Surrogate-model predictions

ML-estimated HSE06 predicts that a Ga_Sc substitution paired with a nitrogen atom occupying an oxygen site in cubic Sc2O3 [Ia-3] has a binding energy of the neutral pair of 0.42 eV.

ML-predicted HSE06 predicts that the W_Ga substitutional defect directly beside one Hf atom in place of a host Ga atom in zinc-blende GaP [F-43m] has a pair binding energy (Hf_Ga(+1) + W_Ga(+2) → Hf_Ga–W_Ga(+3)) of -0.63 eV.

ML-r2SCAN predicts that the As_O-V_O pair in charge state +3 in Al2O3 (corundum) has a migration energy of 2.69 eV.

estimated HSE06 gives a complex of I on the O site and a Ta atom occupying a Sn site in rutile SnO2 a pair binding energy for a Fermi level at the valence band's top of -0.71 eV.

ML-estimated HSE06 gives Zn at a site normally held by In immediately neighbouring Cd substituting for In in bixbyite In2O3 (remark: shallow levels aren't counted) an energy of the 0/-1 transition above the valence band top of 1.37 eV.

ML-HSE06 gives Hf on Ga's site next to Hf on Ga's site in wurtzite GaN a fixed-charge binding energy for Hf_Ga(+1) + Hf_Ga(+1) → Hf_Ga–Hf_Ga(+2) of -0.37 eV.

estimated HSE06 gives the Ru-on-Ge substitution directly beside the Si_Ge substitutional defect in diamond-cubic Ge [Fd-3m] (remark: shallow levels aren't counted) a +2/+1 level relative to the VBM of 0.22 eV.

ML-HSE06 gives the Al_Mg substitutional defect and one Cu atom in place of a host Mg atom side by side in B1 MgO a Fermi-level-dependent binding energy at the valence band's top of -0.29 eV.

estimated HSE06 predicts that the Nb-on-In substitution in the first coordination shell of H at an interstitial site in In0.5Ga0.5As, with In and Ga in alternate (001) planes (the real alloy is mostly random) has a binding energy (positive if they attract) (between neutral defects) of 0.36 eV.

estimated HSE06 predicts that a nearest-neighbor pair of substitutional Sn on the Si sublattice and Cl in place of one C atom in 4H-SiC has a binding energy of the +2 complex of 0.21 eV.

ML-predicted HSE06 predicts that interstitial K next to interstitial vanadium (V, which isn't a vacancy) in zinc-blende AlAs [F-43m] (remark: shallow levels aren't counted) has a transition level ε(3+/2+) measured from the VBM of 0.3 eV.

estimated HSE06 predicts that Pd migration by the interstitial mechanism in Si [Fd-3m] (diamond-cubic, charge +2) has a migration energy of 0.78 eV.